Machine-learning estimates, not calculations

VN(100) on a B6P(10-11) substrate was studied in ML-predicted r2SCAN+rVV10 (remark: this method failed a lab check: work of separation), where its work per unit area to separate the interface into two free surfaces equals 1.79 J/m2.

Be(10-11) on a Ca2Ge(001) substrate was studied in ML-predicted r2SCAN+rVV10 (remark: this method failed a lab check: work of separation), where its work per unit area to separate the interface into two free surfaces equals 1.59 J/m2.

Within ML-predicted r2SCAN+rVV10, Cmcm CrB(021) on P4/mmm MnIr(112) is found to have a work per unit area to separate the interface into two free surfaces of 5.23 J/m2.

Cmcm CrB(111) on I4/mcm Co2B(101) was studied in ML-predicted r2SCAN+rVV10, where its work per unit area to separate the interface into two free surfaces equals 6.44 J/m2.

YB12(111) on a SiC2N4(111) substrate was studied in ML-predicted r2SCAN+rVV10 (remark: this method failed a lab check: work of separation), where its work per unit area to separate the interface into two free surfaces equals 1.12 J/m2.

Within ML-predicted r2SCAN+rVV10, Re(0001) on a bcc W(111) substrate is found to have a work per unit area to separate the interface into two free surfaces of 5.14 J/m2.

Within ML-predicted r2SCAN+rVV10, hexagonal NbN(10-11) on a NbAu2(10-10) substrate is found to have a work per unit area to separate the interface into two free surfaces of 4.46 J/m2.

Ru7B3(10-10) on a NbPd3(001) substrate was studied in ML-predicted r2SCAN+rVV10, where its work per unit area to separate the interface into two free surfaces equals 4.97 J/m2.

Within ML-predicted r2SCAN+rVV10, hexagonal NbN(10-11) on a Ba2MgWO6(111) substrate (remark: this method failed a lab check: work of separation) is found to have a work per unit area to separate the interface into two free surfaces of 1.97 J/m2.

ZrRu(110) on a cubic ZnS(100) substrate was studied in ML-predicted r2SCAN+rVV10 (remark: this method failed a lab check: work of separation), where its work per unit area to separate the interface into two free surfaces equals 2.34 J/m2.

PtSn(10-10) on an YZn(100) substrate was studied in ML-predicted r2SCAN+rVV10, where its work per unit area to separate the interface into two free surfaces equals 2.72 J/m2.

NbIr3(111) on a TiIr3(111) substrate was studied in ML-predicted r2SCAN+rVV10, where its work per unit area to separate the interface into two free surfaces equals 6.39 J/m2.

Within ML-predicted r2SCAN+rVV10, GaAs(100) on a CuInO2(11-20) substrate is found to have a work per unit area to separate the interface into two free surfaces of 1.18 J/m2.

AlGaN2(100) [wurtzite (11-20)] on a K2SO4(100) substrate was studied in ML-predicted r2SCAN+rVV10, where its work per unit area to separate the interface into two free surfaces equals 0.64 J/m2.

Within ML-predicted r2SCAN+rVV10, Sr4As2O(001) on a SiC2N4(100) substrate is found to have a work per unit area to separate the interface into two free surfaces of 0.77 J/m2.

Fm-3m Au(100) on Fm-3m RbBr(110) was studied in ML-predicted r2SCAN+rVV10 (remark: this method failed a lab check: work of separation), where its work per unit area to separate the interface into two free surfaces equals 0.45 J/m2.

Cmc21 MoP2(021) on P6422 TaSi2(10-11) was studied in ML-predicted r2SCAN+rVV10, where its work per unit area to separate the interface into two free surfaces equals 2.66 J/m2.

Within ML-predicted r2SCAN+rVV10, Ta2GaC(0001) on an YbIn(111) substrate is found to have a work per unit area to separate the interface into two free surfaces of 3.09 J/m2.

Ca2Al2O5(010) on an AlN(11-20) substrate was studied in ML-predicted r2SCAN+rVV10, where its work per unit area to separate the interface into two free surfaces equals 2.64 J/m2.

Within ML-predicted r2SCAN+rVV10, Fm-3m Pt(111) on P63/mcm Nb5N6(0001) is found to have a work per unit area to separate the interface into two free surfaces of 3.27 J/m2.

Within ML-predicted r2SCAN+rVV10, Ga2AsP(112) [zincblende (110)] on a ZnAs(010) substrate is found to have a work per unit area to separate the interface into two free surfaces of 1.2 J/m2.

Within ML-predicted r2SCAN+rVV10, a film of K(110) on VN(001) (remark: this method has passed no lab check, and failed one on pairs that react) is found to have a reversible work per unit area to separate the interface into two free surfaces of 0.66 J/m2.

hexagonal BN(0001) on a Tm2O2S(0001) substrate was studied in ML-predicted r2SCAN+rVV10, where its work per unit area to separate the interface into two free surfaces equals 0.46 J/m2.

ScPd3(111) on a PrMg(111) substrate was studied in ML-predicted r2SCAN+rVV10, where its work per unit area to separate the interface into two free surfaces equals 2.92 J/m2.

Cu3Au(110) on a SnO2(100) substrate was studied in ML-predicted r2SCAN+rVV10 (remark: this method failed a lab check: work of separation), where its work per unit area to separate the interface into two free surfaces equals 1.34 J/m2.

C2/m CoGe(110) on P-3m1 La2O2S(0001) was studied in ML-predicted r2SCAN+rVV10 (remark: this method failed a lab check: work of separation), where its work per unit area to separate the interface into two free surfaces equals 0.99 J/m2.

Ta2Ni(110) on an IrGe(001) substrate was studied in ML-predicted r2SCAN+rVV10, where its work per unit area to separate the interface into two free surfaces equals 4.82 J/m2.

FeCo(110) on a NaTmS2(10-14) substrate was studied in ML-predicted r2SCAN+rVV10 (remark: this method failed a lab check: work of separation), where its work per unit area to separate the interface into two free surfaces equals 1.72 J/m2.

Within ML-predicted r2SCAN+rVV10, I41/a BaWO4(001) on P-3m1 BaMg2Sb2(0001) is found to have a work per unit area to separate the interface into two free surfaces of 0.69 J/m2.

cubic La(111) on a WN(10-10) substrate was studied in ML-predicted r2SCAN+rVV10, where its work per unit area to separate the interface into two free surfaces equals 3.08 J/m2.

Within ML-predicted r2SCAN+rVV10, Cu2SnTe3(121) on a CuAu3(111) substrate is found to have a work per unit area to separate the interface into two free surfaces of 1.23 J/m2.

Within ML-predicted r2SCAN+rVV10, Li3Sb(110) on a c-BN(110) substrate is found to have a work per unit area to separate the interface into two free surfaces of 0.88 J/m2.